K<sub>2</sub>HgZn<sub>2</sub>Br<sub>6</sub> (001) surface in P-1
functional: ML-r2SCAN+rVV10
VBM depth below vacuum: 6.39 eV

BaMg3Ti2C6O18 in I-4, (001) surface
functional: ML-DFT (r2SCAN)
VBM depth below vacuum: 4.10 eV